Approximate values from a learned model:

Crystal & Symmetry & Case & Method & Remark & Result \\
\hline
Ba1 Cu2 O2 & No. 141 & Ba-on-Cu antisite defect & ML-hybrid DFT (HSE06) & further charges may be stable & trap level E$_{t}$ − E$_{v}$ (0/+) 2.53 eV \\
As3 P1 S3 Sc8 & No. 166 & - & ML-DFT (r2SCAN) & - & ΔE$_{f}$ -1.70 eV/atom \\
amorphous Sn50In40Ag10 oxide & - & - & ML-r2SCAN+rVV10 & a learned potential made the glass & formation energy -1.70 eV/atom \\
Ca1 Hf1 O6 Sr1 Ti1 & No. 148 & - & ML-r2SCAN+U & without LO-TO splitting & highest optical phonon frequency at Γ 810 cm⁻¹ \\
Pt(111) on β-NaFeO2-structured LiGaO$_{2}$(010) & - & - & ML-r2SCAN+rVV10 with HSE06 band edges & - & n-type barrier height 2.18 eV \\
Fe$_{0.66}$P$_{0.12}$Ta$_{0.12}$B$_{0.1}$ metallic glass & - & - & ML-DFT (r2SCAN) & a learned potential made the glass & formation energy -0.07 eV/atom \\
Sr2Ga2Se2S3 & P21/m & - & ML-hybrid DFT (HSE06) & - & clamped-ion dielectric permittivity ε(∞) 5.12 \\
As1 Cs1 Tl1 (100) surface & No. 1 & from the bulk band edges & ML-r2SCAN+rVV10 & - & VBM depth below vacuum 2.44 eV \\
Na7O2(PO4) & Cc & - & ML-hybrid DFT (HSE06) & - & ΔE$_{f}$ -1.77 eV/atom \\
Mg2 O7 Se1 Te1 & No. 14 & - & ML-DFT (r2SCAN) & - & effective mass of electrons 2.09 m₀ \\
Ca2 O3 Sr1 & No. 164 & interstitial H & an ML model of the study of a defect (r2SCAN, against HSE06's band edges) & further charges may be stable & defect formation energy E$_{f}$ (E$_{F}$ at midgap, most favorable chemical potentials) 1.26 eV \\
PbHfO$_{3}$/Y$_{x}$Bi$_{1-x}$ScO$_{3}$ (x = 0.5) heterostructure, pseudomorphic on PbHfO$_{3}$(001) & - & - & an ML model of a dielectric-dependent hybrid + SOC & this method failed a lab check & conduction band offset ΔE$_{c}$ (positive if lower in PbHfO$_{3}$) 0.53 eV \\
GaSb/In$_{0.25}$Al$_{0.25}$Ga$_{0.5}$Sb heterostructure, pseudomorphic on In$_{0.25}$Al$_{0.75}$Sb(001) & - & - & ML-HSE06 + SOC & this method failed a lab check & valence band offset ΔE$_{v}$ (positive if lower in In$_{0.25}$Al$_{0.25}$Ga$_{0.5}$Sb) 0.18 eV \\
a-Si$_{0.44}$Ti$_{0.24}$B$_{0.21}$P$_{0.11}$O$_{1.95}$ & - & - & ML-r2SCAN with HSE06's shift & a learned potential made the glass; this method failed a lab check & estimated Tauc optical gap 4.72 eV \\
Fe8 Ni1 (211) surface & No. 139 & - & ML-DFT (r2SCAN) & - & specific surface energy 2.56 J/m^2 \\
PbTiO$_{3}$/Na$_{x}$Ag$_{1-x}$NbO$_{3}$ (x = 0.5) heterostructure, pseudomorphic on GdScO$_{3}$(001) & - & - & an ML model of a dielectric-dependent hybrid + SOC & this method failed a lab check & valence band offset ΔE$_{v}$ (positive if lower in Na$_{0.5}$Ag$_{0.5}$NbO$_{3}$) 0.49 eV \\